Machine-learned estimates follow: all values approximate what the named method would give, and none is a calculation or measurement. Some random noise has been added.

For reference, the ML-HSE06 total cluster binding energy for the vacancy-centred SeBe3V cluster in Ge (Fd-3m) (remark: all defects neutral) is 4.5 eV.
[ML-r2SCAN] The relaxed separation work for ZrO2(-111) (baddeleyite structure) coated with Rh(111), with C at 3.8 atoms per nm² at the boundary (remark: not checked against measurements) is about 0.7 J/m².
Property: neutral-state binding energy; system: Ru on the Ga sublattice and the C-on-As substitution on neighbouring sites in In0.5Ga0.5As, with In and Ga in alternate (001) planes (the real alloy is mostly random); ML-HSE06 value: 0.5 eV.
As for the Cl_i defect with Ag at a site normally held by Mg as its nearest neighbour in MgO (Fm-3m), the complex binding energy (sum of the two neutral formation energies minus that of the neutral pair) with ML-HSE06 comes out at 0.9 eV.
If you need the segregation energy per atom (most stable interface position minus a position inside the semiconductor) for the Se-on-Si substitution at the junction of Y2Au (relaxed from COD 2018284) and Si(001) (remark: an idealized interface), ML-r2SCAN gives -4.3 eV.
We report the ML-HSE06 binding energy (separated minus paired, all defects neutral) for the Co_i defect and a single Cr interstitial side by side in Si as 1.5 eV.
The ML-HSE06 result for the complex binding energy (sum of the two neutral formation energies minus that of the neutral pair) of Y at a site normally held by Cd as a nearest neighbour of the Si_Te substitutional defect in zinc-blende CdTe is 1.2 eV.
In the ML-r2SCAN description of an interface between Y5Ge3 and Ge(111) containing Bi on a host lattice site (remark: an idealized interface), the bulk-to-interface transfer energy (dopant energy at the best interface site minus that in the semiconductor) is -1.5 eV.
Q: What is the ML-r2SCAN segregation energy (dopant energy at the best interface site minus that inside the semiconductor) for the Ag3Sb/Si(111) heterointerface hosting Sn on a host lattice site (remark: an idealized interface)? A: -0.7 eV.
